Values estimated by a neural network for known or invented materials (not simulated directly):

Within ML-r²SCAN+rVV10, Pnma ZrGe(010) on P-4m2 Ga2AsP(100) [zincblende (110)] is found to have an interface dipole Δ of -0.91 eV.